formula & space group & theory & ρλ [×10⁻¹⁶ Ω m²] \\
\hline
MgFe3Rh4 & R-3m & ML-r2SCAN & 22.0 \\
YMn2Zn5FePb & P4mm & ML-r2SCAN & 20.8 \\
Y2Cu3Ru & P63/mmc & ML-r2SCAN & 17.6 \\
Er7V3 & P63mc & ML-r2SCAN & 49.7 \\